Estimated by a model fitted to DFT

{"formula": "h-BN", "sg": "P63/mmc", "case": "C on B's site next to Ta on B's site", "xc": "surrogate HSE06", "remark": "shallow levels aren't counted", "transition level for 0/-1 relative to the VBM [eV]": 4.49}
{"formula": "rock-salt MgO", "case": "N substituting for O with interstitial Ni as its nearest neighbour", "xc": "ML-estimated HSE06", "remark": "shallow levels aren't counted", "+1/0 level, VBM-referenced [eV]": 2.92}
{"formula": "wurtzite GaN", "case": "Ag on Ga's site next to Si on Ga's site", "xc": "estimated HSE06", "remark": "shallow levels aren't counted", "+1/0 level relative to the VBM [eV]": 0.5}
{"formula": "bixbyite In2O3", "sg": "Ia-3", "case": "N replacing an O atom beside C in place of one In atom", "xc": "ML-predicted HSE06", "remark": "shallow levels aren't counted", "+3/+2 thermodynamic level (from VBM) [eV]": 1.71}
{"formula": "rutile GeO2", "case": "nearest-neighbor pair of antimony on the germanium site and a Mo_Ge substitution", "xc": "estimated HSE06", "remark": "shallow levels aren't counted", "+2/+1 thermodynamic level (from VBM) [eV]": 2.54}
{"formula": "bulk 2H-WS2", "case": "nearest-neighbor pair of a Ta_W substitution and substitutional magnesium on the tungsten sublattice", "xc": "estimated HSE06", "remark": "shallow levels aren't counted", "location of ε(-1/-2) above the valence band edge [eV]": 0.88}
{"formula": "cubic diamond (C)", "case": "Re_C-Ti_C pair", "xc": "ML-predicted HSE06", "remark": "shallow levels aren't counted", "transition level above valence band (+3/+2) [eV]": 0.99}
{"formula": "4H-SiC", "case": "single La atom replacing C with the Ge_Si substitutional defect as its nearest neighbour", "xc": "ML-estimated HSE06", "remark": "shallow levels aren't counted", "energy of the +2/+1 transition above the valence band top [eV]": 0.83}
{"formula": "wurtzite AlN", "case": "extra N atom between lattice sites adjacent to one Ca atom in place of a host Al atom", "xc": "surrogate HSE06", "remark": "shallow levels aren't counted", "E(+2/+1) − E_VBM [eV]": 1.05}
{"formula": "HfO2", "sg": "Pca21", "case": "nearest-neighbor pair of a Sr_Hf substitution and K on the Hf site", "xc": "estimated HSE06", "remark": "shallow levels aren't counted", "transition level above valence band (-1/-3) [eV]": 1.62}
{"formula": "zinc-blende InP", "case": "complex of Ga in place of one P atom and P replacing an In atom", "xc": "ML-predicted HSE06", "remark": "shallow levels aren't counted", "+2/+1 charge-state transition energy above the VBM [eV]": 0.3}
{"formula": "β-Ga2O3", "case": "silver substituting for gallium paired with an oxygen interstitial", "xc": "estimated HSE06", "remark": "shallow levels aren't counted", "transition level above valence band (-1/-2) [eV]": 2.51}
{"formula": "crystalline InGaZnO4, with Ga and Zn ordered in rows", "case": "Fe_i defect in the first coordination shell of the Ti_Zn substitutional defect", "xc": "ML-estimated HSE06", "remark": "shallow levels aren't counted", "energy of the +5/+4 transition above the valence band top [eV]": 0.32}
{"formula": "zinc-blende ZnSe", "case": "vacancy on the Se site beside substitutional S on the Se sublattice", "xc": "estimated HSE06", "remark": "shallow levels aren't counted", "transition level above valence band (+2/0) [eV]": 1.36}
{"formula": "cubic AlAs", "case": "C atom occupying an Al site beside Br substituting for As", "xc": "estimated HSE06", "remark": "shallow levels aren't counted", "(+1/0) level measured from the valence band maximum [eV]": 1.63}
{"formula": "rutile SnO2", "case": "Mg substituting for Sn next to an extra Cu atom between lattice sites", "xc": "surrogate HSE06", "remark": "shallow levels aren't counted", "0/-1 charge-state transition energy above the VBM [eV]": 2.58}